LiPdSn (#194) by ML-r2SCAN -> enthalpy of formation -0.57 eV/atom